Read every value below as a machine-learned estimate of what the stated method would give, not as a calculation or measurement. Some random noise has been added.

ML-DFT-r2SCAN predicts the work of separation (relaxed, with the impurity staying on whichever surface gives the lower energy) for RuAl (110) on In₂O₃ (110) (bixbyite structure) with a sheet density of 1.1e15 fluorine atoms per cm² where the two meet (remark: not checked against measurements) to be about 1.3 J/m^2.
When Nb (110) on ZrO₂ (101) (tetragonal zirconia structure) with carbon impurities at 1.0e15 cm⁻² trapped beneath the film (remark: this method failed a lab check: a work of adhesion's change between two substrates) is treated with ML-r2SCAN+rVV10, the relaxed adhesion energy (work per area to split the interface, minimized over which surface keeps the impurity) is 1.03 J/m^2.
Based on ML-r2SCAN+rVV10, the relaxed work of adhesion for the Pt (001)/Re-terminated ReB₂ (0001) (rhenium diboride type) interface after the addition of a sheet density of 1.3e15 nitrogen atoms per cm² (remark: this method has passed no lab check, and failed one on pairs that react) is estimated at about 2.5 J/m^2.
The ML-DFT-r2SCAN number for the interfacial work of separation (both surfaces relaxed, impurity retained by the one that binds it more strongly) of an interface holding 6.3e14 sulfur atoms per square centimetre between Au (111) and Mo-terminated Mo₃Si (001) (A15 type) (remark: not checked against measurements) is 0.41 J/m^2.
For a layer of Sn (100) on a substrate of TiN (001) (rock salt type) with a sheet density of 7.8e14 carbon atoms per cm² sandwiched between them (remark: not checked against measurements), we find the ML-DFT-r2SCAN relaxed work of adhesion to be about 0.6 J/m^2.
Our ML-DFT-r2SCAN estimate of the relaxed separation work for the Ag (001)/Ta-terminated Ta₂B (001) (CuAl2 type) stack with chromium at 13.5 atoms per nm² between the layers (remark: not checked against measurements) is about 2.8 J/m^2.
Method: ML-r2SCAN+rVV10; property: relaxed adhesion energy (work per area to split the interface, minimized over which surface keeps the impurity); structure: a layer of V (110) on a substrate of TeO₂ (101) (paratellurite type) with manganese at 3/4 monolayer coverage sandwiched between them (remark: this method failed a lab check: a work of adhesion's change between two substrates); value: about 3.46 J/m^2.
The separation energy per unit area (after relaxation, impurity kept on the side that minimizes the energy) for HfO₂ (111) (baddeleyite structure) covered first with 1/4 ML of magnesium and then with Cr (110) (remark: not checked against measurements), according to ML-DFT-r2SCAN, is 0.75 J/m^2.
